## MgZnTeS (space group R3m), S on Mg's site
ML-r2SCAN with HSE06 band edges results
remark: further charges may be stable
ε(0/+) − E_v: 0.22 eV

## orthorhombic O5PdSr2Zn (space group Cmc2_1), P on the O site
ML-r2SCAN with HSE06 band edges results
remark: further charges may be stable
ε(0/+) − E_v: 1.09 eV

## Sr5V3O12F (space group P63/m), Cl on O's site
ML-HSE06 results
remark: further charges may be stable
ε(0/+) − E_v: 3.35 eV

## orthorhombic molybdenum trioxide (space group Pna2_1), F on the O site
ML-DD-RSH-CAM results
remark: further charges may be stable
ε(0/+) − E_v: 3.30 eV

## K8Pb3SnCl16 (space group C2/m), Cl vacancy
ML-DD-RSH-CAM results
remark: further charges may be stable
ε(0/+) − E_v: 3.54 eV

## InAl3Sb4 (space group P-43m), Sn on In's site
ML-HSE06 results
remark: further charges may be stable
ε(0/+) − E_v: 1.41 eV

## monoclinic Gd12O28PTa3 (space group C2/m), Cl on the O site
ML-r2SCAN with HSE06 band edges results
remark: further charges may be stable
ε(0/+) − E_v: 4.18 eV

## InSiP3 (space group Pnma), O on P's site
ML-HSE06 results
remark: further charges may be stable
ε(0/+) − E_v: 0.45 eV